# Surrogate-model predictions for known or invented materials (not simulated directly)

1. single-layer SnSe/Y(10-10): ML-r²SCAN+rVV10 unrelaxed work of separation 4.08 J/m²
2. single-layer α-In2Se3 (tetrahedral In down)/Rh(100): ML-r²SCAN+rVV10 unrelaxed work of separation 3.16 J/m²
3. monolayer PdS2 on RuAl(110): ML-r²SCAN+rVV10 unrelaxed work of separation 2.84 J/m²
4. single-layer TiS3/Ir(111): ML-r²SCAN+rVV10 unrelaxed work of separation 2.11 J/m²
5. single-layer HfSe2/Bi(0001): ML-r²SCAN+rVV10 unrelaxed work of separation 0.29 J/m²
6. monolayer arsenene on Ir(100): ML-r²SCAN+rVV10 unrelaxed work of separation 2.55 J/m²
7. single-layer ZrS2/Pd(111): ML-r²SCAN+rVV10 unrelaxed work of separation 1.60 J/m²
8. single-layer InSe/Pd(100): ML-r²SCAN+rVV10 unrelaxed work of separation 1.38 J/m²